Cs2MnF5·H2O (C2/c) by ML-hybrid DFT (HSE06) → electronic permittivity 2.19
orthorhombic CoLa$_{3}$O$_{6}$ (Cmc2$_{1}$) by ML-HSE06, on the structure from r2SCAN → electronic permittivity 4.13
AgNbO3 (Pm-3m) by ML-DFT (r2SCAN) → electronic permittivity 6.90
tetragonal AlGaSrTe$_{4}$ (P4/nbm) by ML-r2SCAN and r2SCAN+rVV10 → electronic permittivity 7.28
Sr3CaCu2O6 (Cm) by ML-DFT (r2SCAN) → electronic permittivity 5.10
PCl4VO3 (Pbcm) by ML-hybrid DFT (HSE06) → electronic permittivity 2.96
Sc2ZrS5 (Cmcm) by ML-DFT (r2SCAN) → electronic permittivity 6.89
rhombohedral InZn$_{2}$SbO$_{6}$ (R3) by ML-hybrid DFT (HSE06) → electronic permittivity 4.03